Surrogate-model predictions

Formula	Method	Remark	Work of separation [J/m²]
SnF4(001) on SrO(100)	surrogate r²SCAN+rVV10	-	0.43
Ni3Se2(10-11) on Ba3P4(110)	surrogate r²SCAN+rVV10	this method failed a lab check: work of separation	0.95
P63/mmc VP(10-10) on Pm-3m KHgF3(100)	surrogate r²SCAN+rVV10	this method failed a lab check: work of separation	2.13
RhTe(10-10) on BaPd(010)	surrogate r²SCAN+rVV10	-	1.27